According to ML-DFT (r2SCAN), a (010)-oriented surface of cesium samarium beryllium selenide (CsSmBeSe$_3$) (space group Cmcm) (remark: 4f levels left out) has an ionization potential of 3.13 eV.
At the ML-r²SCAN+rVV10 level, the (010) surface of AgInAsO5 (space group Cmc21) shows an ionization potential of 7.32 eV.
At the ML-DFT (r2SCAN) level, a (001)-oriented surface of ytterbium europium gallium oxide (Yb$_2$Eu$_2$Ga$_2$O$_9$) (space group P1) shows an ionization potential of 5.46 eV.
At the ML-DFT (r2SCAN) level, a (100)-oriented surface of lanthanum tantalum oxide (LaTa$_7$O$_{19}$) (space group Amm2) shows an ionization potential of 6.78 eV.
According to ML-r²SCAN+rVV10, the ordered Mg$_{0.5}$Zn$_{0.5}$Cl$_2$ (100) surface (space group I4$_1$cd) has an ionization potential of 7.75 eV.
According to ML-DFT (r2SCAN), the ordered CdSe$_{0.2}$S$_{0.8}$ (100) surface (space group I-4) has an ionization potential of 6.14 eV.
At the ML-DFT (r2SCAN) level, the (101) surface of Ba2RaAg6S6 (space group P2/m) shows an ionization potential of 4.44 eV.
At the ML-DFT (r2SCAN) level, the (21-30) surface of PmMoO3 (space group P63cm) (remark: 4f levels left out) shows an ionization potential of 3.50 eV.
According to ML-r²SCAN+rVV10, a (101)-oriented surface of sodium arsenide (NaAs) (space group P2$_1$2$_1$2$_1$) has an ionization potential of 2.92 eV.
At the ML-r²SCAN+rVV10 level, a (100)-oriented surface of zinc lead fluoride (ZnPb$_3$F$_8$) (space group Cmmm) shows an ionization potential of 7.06 eV.
At the ML-DFT (r2SCAN) level, the TaOAs (110) surface (space group C2/m) shows an ionization potential of 5.33 eV.
According to ML-r²SCAN+rVV10, the (111) surface of Cs2NiI4 (space group P4/mmm) has an ionization potential of 5.40 eV.
According to ML-DFT (r2SCAN), a (110)-oriented surface of niobium gallium arsenide (NbGa$_{26}$As$_{27}$) (space group F-43m) has an ionization potential of 4.95 eV.
According to ML-DFT (r2SCAN), a (113)-oriented surface of lanthanum titanium oxide (La$_3$TiO$_6$) (space group P-1) has an ionization potential of 2.26 eV.
According to ML-r²SCAN+rVV10, the Sb$_2$S$_3$ (21-31) surface (space group R-3m) has an ionization potential of 5.32 eV.
At the ML-r²SCAN+rVV10 level, the Zn$_4$SeO$_3$ (102) surface (space group I-42m) shows an ionization potential of 6.06 eV.